| Crystal | Functional | Remark | Schottky barrier Φ_n [eV] |
|---|---|---|---|
| P21/c Co2Al9(101) on P4mm PbTiO3(100) | ML-r²SCAN+rVV10 with HSE06 band edges | this method failed a lab check | 0.3 |
| Pm-3m YAg(111) on P-4m2 AlGaAs2(100) [zincblende (110)], fit 4 | ML-r²SCAN+rVV10 with HSE06 band edges | this method failed a lab check | 0.9 |
| face-centered cubic Pt(111)/TiO2(100) [P42/mnm] contact, coincidence cell 2 | ML-r²SCAN+rVV10 with HSE06 band edges | this method failed a lab check | 0.7 |
| face-centered cubic Rh(111)/rhombohedral Ga7Te10(01-12) contact | ML-r²SCAN+rVV10 with HSE06 band edges | this method failed a lab check | 0.9 |
| orthorhombic CuSe2(010)/hexagonal MoSe2(0001) contact | ML-r²SCAN+rVV10 with HSE06 band edges | this method failed a lab check | 1.1 |
| Fm-3m Au(110) on I4/mmm Sr3Ti2O7(001) | ML-r²SCAN+rVV10 with HSE06 band edges | this method failed a lab check | 1.3 |
| hexagonal CuS(0001)/α-CaF2(111) contact | ML-r²SCAN+rVV10 with HSE06 band edges | this method failed a lab check | 3.3 |
| tetragonal Sn(110)/tetragonal Ca4Sb2O(001) contact | ML-r²SCAN+rVV10 with HSE06 band edges | this method failed a lab check | 0.9 |
| tetragonal Mo2N(001)/cubic ZrO2(110) contact, coincidence cell 2 | ML-r²SCAN+rVV10 with HSE06 band edges | this method failed a lab check | 1.2 |
| P42/mnm IrO2(100) on P63/mmc SrIn2P2(0001) | ML-r²SCAN+rVV10 with HSE06 band edges | this method failed a lab check | 0.9 |
| rutile-type IrO2(100)/antifluorite Na2Te(111) contact | ML-r²SCAN+rVV10 with HSE06 band edges | this method failed a lab check | 1.3 |
| hexagonal Mg(10-11)/rhombohedral TlSbTe2(10-14) contact | ML-r²SCAN+rVV10 with HSE06 band edges | this method failed a lab check | -0.2 |
| rutile-type RuO2(100)/orthorhombic SnWO4(010) contact | ML-r²SCAN+rVV10 with HSE06 band edges | this method failed a lab check | 0.8 |
| orthorhombic Pd3B(110)/cubic BaO(100) contact | ML-r²SCAN+rVV10 with HSE06 band edges | this method failed a lab check | 1.3 |
| face-centered cubic Al(100)/monoclinic Gd3BiO3(20-1) contact | ML-r²SCAN+rVV10 with HSE06 band edges | this method failed a lab check; 4f levels left out | 0.8 |
| CrB-type NiB(110)/monoclinic Ga2O3(100) contact | ML-r²SCAN+rVV10 with HSE06 band edges | this method failed a lab check | 0.4 |
| P63/mmc NiAs(10-10) on I4/mmm Ba2SnO4(001), fit 2 | ML-r²SCAN+rVV10 with HSE06 band edges | this method failed a lab check | 1.9 |
| tetragonal MoO2(001)/hexagonal AlN(10-10) contact | ML-r²SCAN+rVV10 with HSE06 band edges | this method failed a lab check | 3.4 |
| Pm-3n W(111) on P21/m Bi2In4S9(100) | ML-r²SCAN+rVV10 with HSE06 band edges | this method failed a lab check | 0.3 |
| cubic CoSi2(111)/orthorhombic InI(010) contact | ML-r²SCAN+rVV10 with HSE06 band edges | this method failed a lab check | 1.2 |
| tetragonal CuAl2(101)/rhombohedral Sb2Te3(0001) contact | ML-r²SCAN+rVV10 with HSE06 band edges | this method failed a lab check | -0.2 |
| anti-ThCr2Si2-type Gd2BiO2(103)/trigonal BaSb2O6(10-11) contact | ML-r²SCAN+rVV10 with HSE06 band edges | this method failed a lab check; 4f levels left out | 0.6 |
| orthorhombic Ru2Si(100)/mullite-type Bi2Al4O9(010) contact | ML-r²SCAN+rVV10 with HSE06 band edges | this method failed a lab check | 1.2 |
| monoclinic Nb2Se3(10-1)/t-ZrO2(001) contact, coincidence cell 2 | ML-r²SCAN+rVV10 with HSE06 band edges | this method failed a lab check | 1.6 |
| cubic ScAl3(100)/cubic SiGe(110) contact | ML-r²SCAN+rVV10 with HSE06 band edges | this method failed a lab check | 0.7 |
| tetragonal ZrSiSe(001)/trigonal MgBr2(0001) contact, coincidence cell 2 | ML-r²SCAN+rVV10 with HSE06 band edges | this method failed a lab check | 2.4 |
| 1T-PtTe2(0001)/orthorhombic SrSi6N8(010) contact | ML-r²SCAN+rVV10 with HSE06 band edges | this method failed a lab check | 2.4 |
| monoclinic Pd5B2(11-1)/4H SiC(11-20) contact | ML-r²SCAN+rVV10 with HSE06 band edges | this method failed a lab check | 1.8 |
| fcc Cu(110)/β-TeO3(11-20) contact | ML-r²SCAN+rVV10 with HSE06 band edges | this method failed a lab check | -0.2 |
| I4/mmm WSi2(110) on P4/nmm Bi2OS2(001) | ML-r²SCAN+rVV10 with HSE06 band edges | this method failed a lab check | -0.4 |
| P6222 NbGe2(10-10) on P21/c As2S3(010) | ML-r²SCAN+rVV10 with HSE06 band edges | this method failed a lab check | 1.4 |
| CrB-type TaB(010)/cubic SiC2N4(110) contact, coincidence cell 2 | ML-r²SCAN+rVV10 with HSE06 band edges | this method failed a lab check | 2.9 |